Task: estimate the ML-r2SCAN+rVV10 result for the (100) surface of La3AlO (Pm-3m).
Answer: surface energy γ 1.1 J/m²

Task: estimate the ML-HSE06 result for In_Cd in BeCd2Se2S (Cmc2_1, no. 36) (remark: further charges may be stable).
Answer: (+/0) charge transition level above the VBM 2.4 eV